| Compound | Symmetry | Case | Functional | Remark | Result |
|---|---|---|---|---|---|
| CaLa$_2$ZnTe$_5$ | #140 | temperature: 300 | ML-DFT (r2SCAN) | - | mean lattice thermal conductivity with one isotope of each element at 300 K by the Boltzmann equation in r2SCAN 0.58 W/(m K) |
| I-4 Ti3Ge(100) on C2/c V2Se9(110) | - | - | ML-r²SCAN+rVV10 | this method failed a lab check | work of separation 3.42 J/m² |
| Ge$_3$Se$_2$I$_2$ | #166 | - | ML-r²SCAN+rVV10 | - | bulk modulus 29.2 GPa |
| amorphous Al$_2$O$_3$/crystalline Ta$_3$WC$_4$ interface | - | - | ML-DFT (r2SCAN) | a learned potential made the glass; this method failed a lab check | effective work function 3.93 eV |
| YSi on O-terminated diamond(110) | - | - | ML-DFT (r2SCAN) | - | interface energy -3.51 J/m² |
| LaRh2 on CdZnTe2(001) | - | - | ML-DFT (r2SCAN) | - | interface energy -0.23 J/m² |
| Sr2TaNiS5 | P21 | - | ML-DFT (r2SCAN) | - | static permittivity 21.0 |
| La3AlSnSe7 | P63 | Al and Sn on each other's sites, charge: 0 | ML-DFT (r2SCAN) | - | energy to exchange two nearby atoms 1.49 eV |
| Mn$_2$Co$_4$GeP | #141 | migration of the cobalt vacancy, ion charge: 2, path: the easiest | ML-HSE06 on a learned potential's paths | - | migration barrier 1.79 eV |
| TiAl(101) in contact with YTaO$_4$(010) (M′-fergusonite type) | - | - | ML-r²SCAN+rVV10 | this method failed a lab check | work of separation 1.22 J/m² |
| Hg$_2$OCl (010) | #13 | - | ML-r²SCAN+rVV10 | - | ionization energy 6.50 eV |
| GaAs/AlP0.375Sb0.625 on In0.25Ga0.75As(001) | - | - | ML-HSE06+SOC | this method failed a lab check | hole barrier from the first layer into the second -0.09 eV |
| rhombohedral GeSb$_2$Te$_4$(0001)/C-type Gd$_2$O$_3$(110) interface | - | - | ML-r²SCAN+rVV10 with HSE06 band edges | 4f levels left out | valence offset (film less substrate) 1.67 eV |
| C$_{12}$H$_{15}$Cl$_2$NO$_4$ | #2 | - | ML-r²SCAN+rVV10 | - | mean electron mass 8.7 m_e |
| Ca$_3$In$_2$As$_4$ | #15 | at 300 K | ML-r²SCAN+rVV10 | - | isotopically pure lattice thermal conductivity 1.17 W/(m K) |
| Nb3Rh2 | I4/mmm | - | ML-PBEsol+SOC | - | phonon-limited resistivity at 300 K 28.9 μΩ cm |